## lanthanum chromium oxide La2CrO6 [P-1], Cr vacancy diffusion, ion charge: 3, path: the easiest
ML-HSE06 on a learned potential's paths results
migration energy: 1.84 eV

## ZrSe [P63/mmc], Se migration by the interstitial mechanism, path: the easiest
ML-r²SCAN on a learned potential's paths results
migration energy: 1.28 eV

## Bi2Te2O [R-3m], Bi migration by the interstitial mechanism, charge: 3, path: the easiest
ML-HSE06 on a learned potential's paths results
migration energy: 1.03 eV

## zinc cadmium gallium arsenide Zn2Cd3Ga4As6 [P1], Cd vacancy diffusion, ion charge: 2, path: the easiest
ML-r²SCAN on a learned potential's paths results
migration energy: 0.90 eV

## intermetallic Au3Pd [Pm-3m], interstitial Au (Au_i) diffusion, path: the easiest
ML-r²SCAN on a learned potential's paths results
migration energy: 0.22 eV

## tantalum germanide Ta4Ge [I-4], Ge vacancy diffusion, path: the easiest
ML-r²SCAN on a learned potential's paths results
migration energy: 1.91 eV

## dicalcium stannate [Pbam], O vacancy diffusion, ion charge: -2, path: the easiest
ML-r²SCAN on a learned potential's paths results
migration energy: 0.79 eV

## LiCuTa2O6 [R3], O migration by the vacancy mechanism, charge: -2, path: the easiest
ML-HSE06 on a learned potential's paths results
migration energy: 1.11 eV

## LiBaBiS3 [Pnma], S migration by the vacancy mechanism, charge: -2, path: the easiest
ML-r²SCAN+rVV10 on a learned potential's paths results
migration energy: 0.65 eV

## Ti9Cr3In18B8 [P3], Cr migration by the vacancy mechanism, path: the easiest
ML-r²SCAN on a learned potential's paths results
migration energy: 2.88 eV

## AgIrS2 [R-3m], Ir migration by the interstitial mechanism, charge: 2, path: the easiest
ML-HSE06 on a learned potential's paths results
migration energy: 1.11 eV

## Al7SiGe7 [I41], Al vacancy diffusion, path: the easiest
ML-r²SCAN on a learned potential's paths results
migration energy: 0.75 eV

## barium monoselenide [Fm-3m], Se vacancy diffusion, ion charge: -2, path: the easiest
ML-r²SCAN+rVV10 on a learned potential's paths results
migration energy: 1.60 eV

## niobium aluminum carbide Nb2AlC [P63/mmc], Al vacancy diffusion, path: the easiest
ML-r²SCAN on a learned potential's paths results
migration energy: 0.71 eV

## tin strontium telluride SnSrTe2 [Pm], Sn vacancy diffusion, ion charge: 2, path: the easiest
ML-HSE06 on a learned potential's paths results
migration energy: 1.33 eV

## Ba6Bi2As3P [Cmc21], Bi vacancy diffusion, ion charge: 3, path: the easiest
ML-HSE06 on a learned potential's paths results
migration energy: 1.34 eV